Formula & Symmetry & Case & Method & Remark & Result \\
\hline
rhombohedral Rh2La3 & R-3 & (0001) face & ML-DFT-PBEsol & - & work function φ 2.7 eV \\
Sr2AsN3 & Cmc21 & - & ML-DD-RSH-CAM with spin-orbit coupling & - & estimated energy band gap 3.9 eV \\
tetragonal Ti4HfN4 & I4/m & (001) face & ML-DFT-r2SCAN & - & γ_surf 1.6 J/m2 \\
orthorhombic BiLa5Te4 & Immm & - & ML-r2SCAN+rVV10 & - & bulk elastic modulus 60 GPa \\
La2NiSi3 & P6/mmm & - & ML-DFT-r2SCAN & - & formation energy from the elements -0.9 eV per atom \\
amorphous Sb63Al24Y13 oxynitride with 11% N & - & - & ML-DFT-r2SCAN & a learned potential made the glass & formation energy E_f -2.1 eV per atom \\
trigonal NaKSO4 & P3m1 & (10-11) face, from the bulk band edges & ML-DFT-HSE06 & - & valence band maximum below the vacuum level 6.4 eV \\
orthorhombic La4SiTe3 & Cmmm & - & ML-DFT-r2SCAN & - & formation energy from the elements -1.6 eV per atom \\
AgIn2F7 & R-3m & - & ML-DFT-r2SCAN & - & estimated energy band gap 1.3 eV \\
Fm-3m Pt(100) on Ia-3 La2O3(110) & - & - & ML-r2SCAN+rVV10 with HSE06 band edges & this method failed a lab check & electron injection barrier 2.5 eV \\
tetragonal ZnV5P & P4/mmm & (001) face & ML-RPBE & - & energy of nitrogen adsorption with the revised Perdew–Burke–Ernzerhof (RPBE) functional -2.8 eV \\
YPaOs & P4/nmm & - & ML-DFT-r2SCAN & - & formation energy from the elements -0.3 eV per atom \\